* MnTeF (P-1): ML-DFT (r2SCAN) ħω_p 3.09 eV
* Au5Ga4Sn (P-6m2): ML-DFT (r2SCAN) ħω_p 6.49 eV
* Sr2Ca2Ni5Ge4Ir4Pt6 (P4mm, no. 99): ML-DFT (r2SCAN) ħω_p 2.91 eV
* La2Sc3Ni5 (P4/nmm): ML-DFT (r2SCAN) ħω_p 3.50 eV
* Sr3Sn5Sb2Pt10O3 (Cmmm, no. 65): ML-DFT (r2SCAN) ħω_p 3.22 eV
* V3SnCu2S6 (P-62m, no. 189): ML-DFT (r2SCAN) ħω_p 1.90 eV
* CuRh5Y6 (Immm, no. 71): ML-DFT (r2SCAN) ħω_p 4.35 eV
* Ba2In3Sn3 (Cmmm): ML-DFT (r2SCAN) ħω_p 4.18 eV
* Ga5Mn2Sc4 (P2/m, no. 10): ML-DFT (r2SCAN) ħω_p 3.33 eV
* SnPt5CoSc (P4/mmm, no. 123): ML-DFT (r2SCAN) ħω_p 3.17 eV
* TiAs2 (Fddd, no. 70): ML-DFT (r2SCAN) ħω_p 2.04 eV
* Ga2Ag2La (I4/mmm, no. 139): ML-DFT (r2SCAN) ħω_p 5.30 eV
* Mg2Ag2ZrHf (P-6m2, no. 187): ML-DFT (r2SCAN) ħω_p 3.49 eV
* GaNi4Zr2Sb (P-3m1, no. 164): ML-DFT (r2SCAN) ħω_p 3.62 eV
* Cr2CuMo (F-43m, no. 216): ML-DFT (r2SCAN) ħω_p 3.30 eV
* Au2Ir3Mg2 (P4/nmm, no. 129): ML-DFT (r2SCAN) ħω_p 4.67 eV
* Au19PdZn4Ba15 (P-6m2, no. 187): ML-DFT (r2SCAN) ħω_p 2.60 eV
* AuNiTi (I4mm, no. 107): ML-DFT (r2SCAN) ħω_p 3.81 eV
* PdFe7Al7Sc31 (C2/c, no. 15): ML-DFT (r2SCAN) ħω_p 1.13 eV
* Ca8P5Se (I-4, no. 82): ML-r2SCAN+rVV10 ħω_p 1.60 eV
* Cu3RhSr2 (Fmmm, no. 69): ML-DFT (r2SCAN) ħω_p 3.57 eV
* Ga4Au4Sc3 (Immm, no. 71): ML-DFT (r2SCAN) ħω_p 3.81 eV
* Ga2Pd6Ca3 (Im-3m, no. 229): ML-DFT (r2SCAN) ħω_p 3.46 eV
* Zn11MgAu (C2/m, no. 12): ML-DFT (r2SCAN) ħω_p 6.53 eV